Surrogate-model predictions

1. monoclinic HfO$_2$ (P2$_1$/c), beryllium dopant on a hafnium site neighboring hydrogen in an interstitial position: estimated DFT-HSE06 binding energy (positive if they attract) (Be_Hf(-2) + H_i(+1) → Be_Hf–H_i(-1)) 1.56 eV
2. diamond cubic Si (Fd-3m), Pt on Si's site next to interstitial vanadium (V, which isn't a vacancy): surrogate DFT-HSE06 binding energy (positive if they attract) (Pt_Si(-1) + vanadium_i(+1) → Pt_Si–vanadium_i(0)) 1.47 eV